# Neural-network predictions for real and hypothetical materials (not calculations)

With ML-r²SCAN, we obtain for the (110) surface of CuInSeS [Cc] an E<sub>surf</sub> of 0.5 J m-2.